Machine-learning estimates, not calculations

Within ML-estimated r²SCAN+rVV10, MoSi2(001) deposited on B2O3(01-11) (remark: this method failed a lab check: work of separation) is found to have a W_sep of 0.63 J/m^2.
Ta2C(01-11) deposited on BaPd(010) was studied in ML-estimated r²SCAN+rVV10, where its W_sep equals 1.36 J/m^2.
Within ML-estimated r²SCAN+rVV10, Cu3Al(001) deposited on ZnGeAs2(110) (remark: this method failed a lab check: work of separation) is found to have a W_sep of 1.5 J/m^2.
Ni2B(110) deposited on Ni(111) was studied in ML-estimated r²SCAN+rVV10, where its W_sep equals 4.15 J/m^2.
Within ML-estimated r²SCAN+rVV10, R-3m RbDyO2(10-14) on R-3m RbHoO2(10-14) is found to have a W_sep of 1.55 J/m^2.
CoSn2(110) deposited on Li3Sb(111) was studied in ML-estimated r²SCAN+rVV10 (remark: this method failed a lab check: work of separation), where its W_sep equals 1.07 J/m^2.
Nb3Ge(111) deposited on Pd(111) was studied in ML-estimated r²SCAN+rVV10, where its W_sep equals 4.47 J/m^2.
PtP2(100) deposited on ThOTe(001) was studied in ML-estimated r²SCAN+rVV10, where its W_sep equals 1.01 J/m^2.
SrO(110) with a Hf(0001) overlayer was studied in ML-estimated r²SCAN+rVV10 (remark: this method failed a lab check: a work of adhesion's change between two substrates), where its W_sep equals 2.33 J/m^2.
Within ML-estimated r²SCAN+rVV10, P-3m1 Ge2As2Te5(0001) on P63/mmc GaS(0001) is found to have a W_sep of 0.22 J/m^2.
SrSn(111) deposited on HoNiSb(110) was studied in ML-estimated r²SCAN+rVV10 (remark: this method failed a lab check: work of separation), where its W_sep equals 1.34 J/m^2.
Within ML-estimated r²SCAN+rVV10, NaO(10-10) deposited on RbN3(100) is found to have a W_sep of 0.95 J/m^2.
Within ML-estimated r²SCAN+rVV10, PdGa(110) deposited on KZnF3(110) (remark: this method failed a lab check: work of separation) is found to have a W_sep of 0.84 J/m^2.
Within ML-estimated r²SCAN+rVV10, Hf2Si(001) deposited on MgSb2O6(001) (remark: this method failed a lab check: work of separation) is found to have a W_sep of 6.11 J/m^2.
Within ML-estimated r²SCAN+rVV10, LaTe(100) deposited on Hf5Si3(10-10) is found to have a W_sep of 2.03 J/m^2.
Within ML-estimated r²SCAN+rVV10, NbAs(103) deposited on Ba4As2O(001) (remark: this method failed a lab check: work of separation) is found to have a W_sep of 0.83 J/m^2.
Ta3N5(110) with an Y(0001) overlayer was studied in ML-estimated r²SCAN+rVV10 (remark: this method failed its lab check), where its W_sep equals 2.65 J/m^2.
Within ML-estimated r²SCAN+rVV10, Ca3SiO(110) deposited on Al4C3(0001) is found to have a W_sep of 0.98 J/m^2.
ZrRh3(110) deposited on cubic LaAlO3(110) was studied in ML-estimated r²SCAN+rVV10 (remark: this method failed a lab check: work of separation), where its W_sep equals 2.2 J/m^2.
CoPt(001) deposited on Ge2Sb2Te5(0001) was studied in ML-estimated r²SCAN+rVV10 (remark: this method failed a lab check: work of separation), where its W_sep equals 1.92 J/m^2.
Within ML-estimated r²SCAN+rVV10, Pbcn AlTaO4(010) on R-3m KErTe2(10-14) is found to have a W_sep of 0.95 J/m^2.
Within ML-estimated r²SCAN+rVV10, YSi(111) with a Cu(001) overlayer (remark: this method has passed no lab check, and failed one on pairs that react) is found to have a W_sep of 2.38 J/m^2.
Within ML-estimated r²SCAN+rVV10, Bi2O3(010) with a NiAl(110) overlayer (remark: this method failed a lab check: a work of adhesion's change between two substrates) is found to have a W_sep of 0.87 J/m^2.
Within ML-estimated r²SCAN+rVV10, ZrNi3(10-10) deposited on TaNi3(010) is found to have a W_sep of 4.55 J/m^2.
Within ML-estimated r²SCAN+rVV10, Cu(100) deposited on MgAs4(100) (remark: this method failed a lab check: work of separation) is found to have a W_sep of 1.49 J/m^2.
Within ML-estimated r²SCAN+rVV10, P-3m1 Ta2C(10-10) on P4/mcc TaTe4(100) is found to have a W_sep of 2.55 J/m^2.
Within ML-estimated r²SCAN+rVV10, Mo2GaC(10-10) deposited on NaI(100) (remark: this method failed a lab check: work of separation) is found to have a W_sep of 0.41 J/m^2.
Hf2Si(001) deposited on HfRu(100) was studied in ML-estimated r²SCAN+rVV10, where its W_sep equals 5.95 J/m^2.
Ca(111) on TiSi2(111) (C54 structure) was studied in ML-estimated r²SCAN+rVV10 (remark: this method has passed no lab check, and failed one on pairs that react), where its W_sep equals 1.96 J/m^2.
NiGe(101) deposited on AlAs(111)A was studied in ML-estimated r²SCAN+rVV10 (remark: this method failed a lab check: work of separation), where its W_sep equals 1.6 J/m^2.
Within ML-estimated r²SCAN+rVV10, Cu3Al(021) deposited on FeRh(110) is found to have a W_sep of 3.44 J/m^2.
KTbS2(10-14) deposited on B6As(10-11) was studied in ML-estimated r²SCAN+rVV10, where its W_sep equals 0.98 J/m^2.